Machine-learning estimates, not calculations

Task: estimate the estimated r²SCAN+rVV10 result for P-6m2 ZrTe(10-10) on Fm-3m Na2Te(110) (remark: this method failed a lab check: work of separation).
Answer: work of separation 0.28 J/m²

Task: estimate the estimated r²SCAN+rVV10 result for Pnma Ir2Si (001) grown on P-6m2 ZrTe (10-11).
Answer: work of separation 3.65 J/m²

Q: What does estimated r²SCAN+rVV10 give for Imma BaAg2 (011) grown on R-3m CaGa2As2 (11-20) (remark: this method failed a lab check: work of separation)?
A: The work of separation is 1.22 J/m².

Q: What does estimated r²SCAN+rVV10 give for I4/mcm CoSn2 (110) grown on P6_3mc CdBr2 (0001) [4H polytype] (remark: this method failed a lab check: work of separation)?
A: The work of separation is 0.27 J/m².

Task: estimate the estimated r²SCAN+rVV10 result for P-3m1 Ta2C (0001) grown on Cmcm ScSi (111).
Answer: work of separation 3.94 J/m²

Task: estimate the estimated r²SCAN+rVV10 result for P6/mmm YGa2 (0001) grown on F-43m GaAs (111)B (remark: this method failed a lab check: work of separation).
Answer: work of separation 3.11 J/m²

Q: What does estimated r²SCAN+rVV10 give for Fm-3m LaSb (100) grown on P2_12_12_1 Ag2GeO3 (001) (remark: this method failed a lab check: work of separation)?
A: The work of separation is 1.83 J/m².

Task: estimate the estimated r²SCAN+rVV10 result for Pm-3n Mo3Si (100) grown on Fm-3m ZrC (100).
Answer: work of separation 3.76 J/m²

Task: estimate the estimated r²SCAN+rVV10 result for Fm-3m Au (111) grown on P6_3/mmc MgMoN2 (10-10) (remark: this method failed a lab check: work of separation).
Answer: work of separation 1.76 J/m²

Q: What does estimated r²SCAN+rVV10 give for Fd-3m YRh2(111) on P63/mmc Ho(0001)?
A: The work of separation is 3.49 J/m².

Task: estimate the estimated r²SCAN+rVV10 result for the interface between Os (0001) and rock salt-type TiC (110) (remark: this method has passed no lab check, and failed one on pairs that react).
Answer: work of separation 5.41 J/m²

Task: estimate the estimated r²SCAN+rVV10 result for Cmcm HfGe2(010) on Cmc21 Bi2GeO5(100) (remark: this method failed a lab check: work of separation).
Answer: work of separation 2.73 J/m²